Estimates for ideal, clean interfaces

{"compound": "R3̄m NaTmS₂(0001)/Fddd Ag₂SO₄(111)", "method": "ML-estimated r²SCAN+rVV10", "W_sep [J/m²]": 1.05}
{"compound": "Fm-3m CaF2(110) on P4/nmm LaCuOS(001)", "method": "ML-estimated r²SCAN+rVV10", "W_sep [J/m²]": 0.64}
{"compound": "P6̄2m Pd₂Ge(101̄0)/Pm3̄m TmAu(110)", "method": "ML-estimated r²SCAN+rVV10", "W_sep [J/m²]": 3}
{"compound": "Pm3̄m SrMg(100)/Cmcm ZrSi₂(010)", "method": "ML-estimated r²SCAN+rVV10", "W_sep [J/m²]": 2.28}